Formula & Theory & Interface dipole [eV] \\
\hline
Li2O(111) covered by Bi2MgO6(100) & ML-r2SCAN+rVV10 & 2.77 \\
NdRhO3(100) covered by Si2N2O(110) & ML-r2SCAN+rVV10 & 1.49 \\
YNbO4(22-1) covered by LiF(100) & ML-r2SCAN+rVV10 & -1.26 \\
P4/nmm NdOCl(001) on F-43m GaAs(110) & ML-r2SCAN+rVV10 & 0.10 \\
InGaO3(0001) covered by Pt(110), lattice match 2 & ML-r2SCAN+rVV10 & 0.19 \\
RbO(001) covered by SiSe2(110) & ML-r2SCAN+rVV10 & 2.23 \\
ScVO4(100) covered by SiGe(110) & ML-r2SCAN+rVV10 & -0.12 \\
PtO2(010) covered by YP(100) & ML-r2SCAN+rVV10 & -3.33 \\
P-4m2 AlInAs2(100) [zincblende (110)] on R-3m B6As(10-11) & ML-r2SCAN+rVV10 & -0.89 \\
Ca3BN3(110) covered by InPO4(001) & ML-r2SCAN+rVV10 & 1.42 \\
AlF3(01-12) covered by Ti2AlN(0001) & ML-r2SCAN+rVV10 & -1.09 \\
Fm-3m Xe(100) on P63/mmc SrIn2P2(0001) & ML-r2SCAN+rVV10 & -0.55 \\
Rb2PtCl6(100) covered by hexagonal BN(0001) & ML-r2SCAN+rVV10 & -0.02 \\
GaPO4(0001) covered by MgPd(100) & ML-r2SCAN+rVV10 & -1.46 \\
Pm-3m SrTiO3(100) on R-3m Ba3V2O8(0001), fit 2 & ML-r2SCAN+rVV10 & 2.58 \\
ZnAl2O4(100) covered by MgCN2(01-12) & ML-r2SCAN+rVV10 & -1.62 \\
InSbS3(001) covered by InGaO3(0001) & ML-r2SCAN+rVV10 & -0.09 \\
I41/amd HfSiO4(100) on Fd-3m ZnRh2O4(100) & ML-r2SCAN+rVV10 & 0.55 \\
Cu2HgSiS4(010) covered by Au(100) & ML-r2SCAN+rVV10 & 0.38 \\
InP(100) covered by TiAl(101) & ML-r2SCAN+rVV10 & -0.89 \\
CaF2(111) covered by CsF(100) & ML-r2SCAN+rVV10 & -1.45 \\
SrAl4O7(100) covered by Mg(10-10) & ML-r2SCAN+rVV10 & 1.79 \\
Pmc21 ScAlN2(010) [wurtzite (10-10)] on Pm-3m K3OI(100) & ML-r2SCAN+rVV10 & 1.97 \\
RhF3(01-12) covered by La2TiO5(001), lattice match 2 & ML-r2SCAN+rVV10 & -2.99 \\
rhombohedral Al2O3(01-12) covered by monoclinic BiVO4(010), lattice match 3 & ML-r2SCAN+rVV10 & 0.28 \\
R-3m Sr2NBr(10-14) on Pm-3m KHgF3(110) & ML-r2SCAN+rVV10 & -2.06 \\
I4/mmm Gd2BiO2(001) on Cc Ga2Se3(010), fit 2 & ML-r2SCAN+rVV10 & -0.49 \\
AlAs(111)A covered by KO(111) & ML-r2SCAN+rVV10 & -2.42 \\
BaZrN2(001) covered by SnO(001) & ML-r2SCAN+rVV10 & 1.65 \\
Zn2SiO4(21-31) covered by WSe2(0001), lattice match 3 & ML-r2SCAN+rVV10 & -0.81 \\
AgAlTe2(101) covered by FeAl6(100), lattice match 2 & ML-r2SCAN+rVV10 & -0.64 \\
Fd-3m PrPt2(111) on P21/c GeS2(001) & ML-r2SCAN+rVV10 & -1.77 \\